compound, symmetry, theory, ω_p [eV]
BaRh4P2, P42/mnm, ML-DFT (r2SCAN), 3.6